Estimates for ideal, clean interfaces

Task: estimate the ML-r2SCAN+rVV10 result for Im-3m Cr(110) on P4/mbm Mo3B2(110).
Answer: work of interfacial separation 5.2 J m⁻²

Task: estimate the ML-r2SCAN+rVV10 result for Rh(110) [Fm-3m]/Sc3InN(100) [Pm-3m].
Answer: work of interfacial separation 4.2 J m⁻²

Task: estimate the ML-r2SCAN+rVV10 result for Hf5Si3(10-10) [P6_3/mcm]/Y2BiO2(001) [I4/mmm].
Answer: work of interfacial separation 2.7 J m⁻²

Q: What does ML-r2SCAN+rVV10 give for LaOF(001) [P4/nmm]/Cu2HgSiTe4(001) [I-42m]?
A: The work of interfacial separation is 0.5 J m⁻².

Q: What does ML-r2SCAN+rVV10 give for F-43m BeSe(110) on F-43m BP(110)?
A: The work of interfacial separation is 0.8 J m⁻².

Task: estimate the ML-r2SCAN+rVV10 result for V6Si5(110) [Ibam]/Tb(10-10) [P6_3/mmc].
Answer: work of interfacial separation 3.5 J m⁻²

Task: estimate the ML-r2SCAN+rVV10 result for PrCd(100) [Pm-3m]/HfW2(111) [Fd-3m].
Answer: work of interfacial separation 3.4 J m⁻²

Q: What does ML-r2SCAN+rVV10 give for Im-3m Ta(110) on P42/nmc ZrO2(001) (remark: this method failed a lab check: work of separation)?
A: The work of interfacial separation is 2.6 J m⁻².

Task: estimate the ML-r2SCAN+rVV10 result for Rh(111) [Fm-3m]/BaMoO4(101) [I4_1/a] (remark: this method failed a lab check: work of separation).
Answer: work of interfacial separation 0.8 J m⁻²

Q: What does ML-r2SCAN+rVV10 give for Ba3In2O6(001) [I4/mmm]/CuInTe2(001) [I-42d]?
A: The work of interfacial separation is 0.8 J m⁻².

Task: estimate the ML-r2SCAN+rVV10 result for P6/mmm TaB2(10-11) on P-3m1 Sb2Te(0001).
Answer: work of interfacial separation 0.9 J m⁻²

Task: estimate the ML-r2SCAN+rVV10 result for Pnma NiSi(111) on Fm-3m TaC(100).
Answer: work of interfacial separation 2.6 J m⁻²

Task: estimate the ML-r2SCAN+rVV10 result for ZrW2(100) [Fd-3m]/Cs2S3(010) [Cmc2_1] (remark: this method failed a lab check: work of separation).
Answer: work of interfacial separation 2.6 J m⁻²

Q: What does ML-r2SCAN+rVV10 give for Ta5Si3(110) [I4/mcm]/NiAl(110) [Pm-3m]?
A: The work of interfacial separation is 3.7 J m⁻².

Q: What does ML-r2SCAN+rVV10 give for Pm-3m ZrRu(110) on P63/mmc CuS(0001)?
A: The work of interfacial separation is 3.1 J m⁻².

Task: estimate the ML-r2SCAN+rVV10 result for P63/mmc Ru2B3(10-10) on Fm-3m Ir(110).
Answer: work of interfacial separation 4.9 J m⁻²

Task: estimate the ML-r2SCAN+rVV10 result for Ta3AlC2(0001) [P6_3/mmc]/GeS(100) [Pnma] (remark: this method failed a lab check: work of separation).
Answer: work of interfacial separation 2.7 J m⁻²

Q: What does ML-r2SCAN+rVV10 give for BeTe(110) [F-43m]/K3P(10-10) [P6_3/mmc]?
A: The work of interfacial separation is 0.4 J m⁻².

Q: What does ML-r2SCAN+rVV10 give for Pnma PdGe(101) on P63/mmc Zn(0001)?
A: The work of interfacial separation is 1.8 J m⁻².

Q: What does ML-r2SCAN+rVV10 give for Pm-3m TmAu(110) on P63/mmc Zr(10-10)?
A: The work of interfacial separation is 2.8 J m⁻².

Task: estimate the ML-r2SCAN+rVV10 result for P4/mmm MnIr(112) on Pm-3m YbIn(110).
Answer: work of interfacial separation 3.4 J m⁻²

Task: estimate the ML-r2SCAN+rVV10 result for Mg2GeO4(110) [Fd-3m]/GeTe(110) [Fm-3m].
Answer: work of interfacial separation 1.3 J m⁻²

Task: estimate the ML-r2SCAN+rVV10 result for Cmcm Hf3AlN(001) on R-3m Bi2Se3(0001) (remark: this method failed a lab check: work of separation).
Answer: work of interfacial separation 2.1 J m⁻²

Q: What does ML-r2SCAN+rVV10 give for Rb2SnCl6(111) [Fm-3m]/V2O5(001) [P2_1/m]?
A: The work of interfacial separation is 0.2 J m⁻².